Task: estimate the ML-r²SCAN+rVV10 shifted to the HSE06 gap result for SrY2S4 (No. 3).
Answer: ideal solar cell efficiency for a 0.5 μm thick absorber with direct absorption only 2.4 %

Q: What does ML-r²SCAN give for Al4O4Se3 (No. 38)?
A: The mh* (DOS) is 1.96 m_e.

Q: What does ML-r²SCAN give for ordered Ta0.5Nb0.5ON (No. 12)?
A: The elastic stiffness C13 is 153 GPa.

Q: What does ML-r²SCAN give for CaPtIn6 (No. 123)?
A: The real part of the dielectric function at 633 nm is -2.4.

Task: estimate the ML-r²SCAN shifted to the HSE06 gap result for BaBe4SnO7 (No. 186).
Answer: direct absorption onset at α = 10 μm⁻¹ 6.88 eV

Q: What does ML-r²SCAN give for KCaAu2Mg2 (No. 164)?
A: The L* is 85.9.

Task: estimate the ML-r²SCAN result for Mg9Pd17Bi (Imm2).
Answer: crystal binding energy relative to isolated atoms 3.77 eV/atom

Task: estimate the ML-r²SCAN result for Sr3Co6Ni15B7 (No. 71).
Answer: energy gain of the FM state over the most stable alternative spin configuration -3 meV per magnetic atom

Task: estimate the ML-r²SCAN+rVV10 result for a-Al0.4Pb0.39La0.21O0.794N0.34 (remark: a learned potential made the glass).
Answer: bond length averaged over all bonds 2.228 angstrom

Q: What does ML-r²SCAN+rVV10 give for ScY2S3 (No. 164)?
A: The lowest principal unscreened plasma frequency is 5.85 eV.

Q: What does ML-r²SCAN+U give for HfGeRuO6 (P212121)?
A: The energy of the next same-spin conduction band above the lowest conduction band is 0.01 eV.

Task: estimate the ML-r²SCAN+SOC result for C6H4ClHgNO2 (C2/c).
Answer: valence-band linear Rashba/Dresselhaus spin-splitting coefficient 0.0000 eV Å

Q: What does ML-HSE give for YOsH5 (No. 63)?
A: The estimated minimum direct band gap is 2.61 eV.

Task: estimate the ML-HSE result for Sr3Al2N4 (No. 12).
Answer: estimated minimum direct band gap 2.28 eV

Q: What does ML-r²SCAN+rVV10 give for AuGe3Se4 (No. 38)?
A: The average elastic wave velocity vm is 1.89 km/s.

Task: estimate the ML-r²SCAN+rVV10 result for BeGeSb2 (No. 122).
Answer: magnetic moment per atom 0.000 Bohr magnetons per atom

Q: What does ML-r²SCAN give for SiCoAl3 (No. 115)?
A: The root-mean-square Fermi velocity is 4.76 ×10⁵ m/s.

Q: What does ML-r²SCAN+rVV10 with HSE06 band edges give for a Ba monovacancy (VBa) in CaBa2Sb2 (No. 164) (remark: further charges may be stable)?
A: The trap depth Ec − Et (0/1-) is 0.86 eV.

Task: estimate the ML-r²SCAN result for Zr3Mg2Pd3In (No. 38).
Answer: solar absorptance of an opaque sample 41.2 %

Task: estimate the ML-r²SCAN+rVV10 result for La4O4Se3(110) [Amm2] deposited on BaTiO3(010) [Amm2].
Answer: interface dipole potential 0.01 eV

Q: What does ML-r²SCAN+SOC give for KSr2Al2H11 (No. 139)?
A: The r2SCAN Eg w/ SOC is 3.13 eV.

Q: What does ML-r²SCAN give for Ta6Mn5Pt6Au (No. 123)?
A: The bulk/shear modulus ratio is 2.35.

Q: What does ML-r²SCAN+rVV10 give for Ba9Ga2Te4Se8 (No. 82)?
A: The F_vib(50 K) is 17.7 meV/atom.

Q: What does ML-r²SCAN give for Hf5Si3C (No. 193)?
A: The daylight transmission at 10 nm thickness is 23.5 %.

Task: estimate the ML-r²SCAN result for LaPdPtSi (No. 129).
Answer: density of states at the Fermi level with spin-orbit coupling 0.522 per eV per atom

Task: estimate the ML-r²SCAN result for Mg2Al2Ge (No. 127).
Answer: interband imaginary permittivity ε″ at 0.75 eV 62

Task: estimate the ML-r²SCAN shifted to the HSE06 gap result for La4Ti5Te3O24 (P1).
Answer: estimated onset–gap separation (E_onset − E_gap) 0.097 eV

Q: What does ML-r²SCAN give for CaCoRhGe2 (No. 119)?
A: The 700–1350 nm absorption cross section per volume of a sphere in water in the small-particle limit is 6.81 μm²/μm³.

Q: What does ML-r²SCAN give for Na4Sn4(N2O4)3F6 (No. 2)?
A: The A^U is 2.06.

Task: estimate the ML-r²SCAN result for ZrNb4Mo (No. 12).
Answer: lowest principal unscreened plasma frequency 5.16 eV

Task: estimate the ML-r²SCAN+rVV10 result for amorphous 76SiO2·24SnO2 (remark: a learned potential made the glass).
Answer: bond length averaged over all bonds 1.739 angstrom

Task: estimate the ML-r²SCAN result for CaZn2In2 (R3m).
Answer: minimum plasma frequency 4.96 eV